ML estimates for possibly hypothetical materials (not simulated directly)

ErZn12 on AlN (0001); ML-DFT-r2SCAN; interface energy 1.82 J/m²
HfGe2 on H-terminated diamond (111); ML-DFT-r2SCAN; interface energy 0.24 J/m²
Hf2Au on AlGaN2 (10-10); ML-DFT-r2SCAN; interface energy -0.63 J/m²
ScH2 on Si (100), with W segregation; ML-DFT-r2SCAN; interface energy 0.79 J/m²
Zr2Ni on AlGaSb2 (110); ML-DFT-r2SCAN; interface energy 0.00 J/m²
YSi on AlSb (001); ML-DFT-r2SCAN; interface energy 0.19 J/m²
GdSi on GaN (000-1); ML-DFT-r2SCAN; interface energy 0.41 J/m²
TiGe2 on AlGaSb2 (001); ML-DFT-r2SCAN; interface energy 1.07 J/m²
ScB12 on In2AsP (110); ML-DFT-r2SCAN; interface energy 1.60 J/m²
Mg on Ga2AsP(001); ML-DFT-r2SCAN; interface energy -0.12 J/m²
TaCr2 on BAs (001); ML-DFT-r2SCAN; interface energy 1.32 J/m²
VSb2 on Ge(001); ML-DFT-r2SCAN; interface energy 0.81 J/m²
TaC on H-terminated diamond (111); ML-DFT-r2SCAN; interface energy 1.25 J/m²
Ti2AlN on β-Ga2O3 (001); ML-DFT-r2SCAN; interface energy -3.27 J/m²
Ta2C on AlN(000-1); ML-DFT-r2SCAN; interface energy 1.78 J/m²
ScAu on diamond (100); ML-DFT-r2SCAN; interface energy 2.88 J/m²